formula	functional	band offset VBM(Cu<sub>2</sub>ZnGeSe<sub>4</sub>) − VBM(PbTiO<sub>3</sub>) [eV]
Cu<sub>2</sub>ZnGeSe<sub>4</sub>(001) on tetragonal PbTiO<sub>3</sub>(100)	ML-r²SCAN+rVV10 with HSE06 band edges	1.02